Properties predicted by machine learning for materials that may not exist (not calculations).

formula & space group & functional & energy at which direct absorption first reaches 10 per micrometre [eV] \\
\hline
Sr$_3$PbCl$_3$F$_5$ & C2, No. 5 & ML-r2SCAN+rVV10 shifted to the HSE06 gap & 6.10 \\